Calculated results with some random noise added

1. SiC, Bi substituting Si and migrating via a Si vacancy in charge state -1, 3C, unpaired electrons: 2: approximate r2SCAN (remark: The final single points moved r2SCAN's barrier by +0.19 eV, so it depends on the k-points, or on which electronic state a run finds; At the lowest form or the saddle a carrier is only weakly bound, and spreads over much of the supercell; In HSE06 the form with 0 unpaired electrons is 0.09 eV lower, and its own barrier is 4.93 eV) long-range migration barrier (in all three dimensions) 4.16 eV
2. polar orthorhombic HfO2 (Pca21), vacancy on the hafnium site next to a hydrogen atom at an interstitial site: approximate HSE06 (remark: v_Hf–H_i(-5) may not be converged; v_Hf(-4) may not be converged; v_Hf can rearrange into a lower defect) fixed-charge binding energy (q = -5) 0.1 eV
3. cubic BN, nearest-neighbor pair of a vacant boron site and beryllium at a boron site: approximate HSE06 (remark: Be_B–v_B can rearrange into a lower defect) energy of the 0/-1 transition above the valence band top 1.23 eV
4. diamond cubic Si (Fd-3m), C_Si-Pt_Si pair: approximate HSE06 binding energy (positive if they attract) (Fermi level at mid-gap) 1.08 eV